Rough figures, taken from calculations and perturbed at random.

Applied to the Zn-N pair (Zn(In)–N(P)) in ZB InP, approximate HSE06 gives the complex binding energy (Fermi level at the valence band maximum, energy cost of separating the pair) as about -0.3 eV.
Method: approximate r2SCAN; property: complex binding energy ((Y(Ti)–Y(Ti))[2−] from Y(Ti)[−] + Y(Ti)[−], energy cost of separating the pair); structure: the Y-Y pair (Y(Ti)–Y(Ti)) in anatase TiO2; value: 0.2 eV.
In the case of the Y-Ge pair (Y(Al)–Ge(Al)) in α-Al2O3 (R-3c), the complex binding energy ((Ge(Al)–Y(Al))[−] from Ge(Al)[−] + Y(Al)[0], energy cost of separating the pair) from approximate PBE0 is about 0.13 eV.
In the case of the Y-Sc pair (Y(Hf)–Sc(Hf)) in ordered Hf0.5Zr0.5O2 (Pc, ordered alloy structure), the complex binding energy (Fermi level at the conduction band minimum, energy cost of separating the pair) from approximate HSE06 is -0.4 eV.
We consider the vacancy-W pair (V(O)–W(Hf)) in ordered Hf0.5Zr0.5O2 (Pc, ordered alloy structure), for which the approximate HSE06 complex binding energy ((W(Hf)–V(O))[2−] from W(Hf)[2−] + V(O)[0], energy cost of separating the pair) is 1.6 eV.
Note on the H-Sn pair (H(i)–Sn(Ge)) in alpha-Ge: complex binding energy ((Sn(Ge)–H(i))[−] from Sn(Ge)[0] + H(i)[−], energy cost of separating the pair) with approximate HSE06 is 0.05 eV.
Result for the Si-Hf pair (Si(Zr)–Hf(Zr)) in m-ZrO2 (remark: some electrons of Hf_Zr–Si_Zr(-2) may be the host's own; some electrons of Si_Zr(-2) may be the host's own), approximate HSE06 level, complex binding energy (Fermi level at the conduction band minimum, energy cost of separating the pair): 0.19 eV.
If approximate r2SCAN is used for C on O's site next to La on Hf's site in HfZrO4 (Pc, an ordered alloy), the resulting complex binding energy ((C(O)–La(Hf))[−] from C(O)[0] + La(Hf)[−], energy cost of separating the pair) is 0.86 eV.
Using approximate HSE06, we find that the complex binding energy (Fermi level at the conduction band minimum, energy cost of separating the pair) for the F-Se pair (F(i)–Se(Si)) in c-Si is about 1.3 eV.
As for the Si-N pair (Si(Ge)–N(O)) in quartz-type GeO2, the complex binding energy ((N(O)–Si(Ge))[+] from N(O)[+] + Si(Ge)[0], energy cost of separating the pair) with approximate PBE0 comes out at about -0.3 eV.
The predicted complex binding energy (Fermi level at the host's own trapped hole's level, energy cost of separating the pair) for the Nb-Lu pair (Nb(Hf)–Lu(Hf)) in monoclinic HfO2, using approximate HSE06, is -0.01 eV.
As for the Zn-In pair (Zn(Sn)–In(Sn)) in rutile SnO2 (P4_2/mnm), the complex binding energy ((In(Sn)–Zn(Sn))[3−] from In(Sn)[−] + Zn(Sn)[2−], energy cost of separating the pair) with approximate r2SCAN comes out at -0.7 eV.
The approximate r2SCAN complex binding energy ((Sn(Ga)–Zn(Ga))[+] from Sn(Ga)[+] + Zn(Ga)[0], energy cost of separating the pair) for the Zn-Sn pair (Zn(Ga)–Sn(Ga)) in InGaZnO4 (P2/m, ordered alloy structure) is 0.39 eV.
The approximate r2SCAN result for the complex binding energy ((N(O)–N(O))[−] from N(O)[−] + N(O)[0], energy cost of separating the pair) of N on O's site next to N on O's site in alpha-quartz SiO2 (P3221) is about 0.4 eV.
The predicted complex binding energy ((N(O)–N(O))[−] from N(O)[−] + N(O)[0], energy cost of separating the pair) for the N-N pair (N(O)–N(O)) in tetragonal GeO2, using approximate r2SCAN, is -0.14 eV.
Modelling the Hf-Ca pair (Hf(Al)–Ca(Al)) in 2H-AlN with approximate HSE06, one finds that the complex binding energy (Fermi level in the middle of the gap, energy cost of separating the pair) is about 0.88 eV.
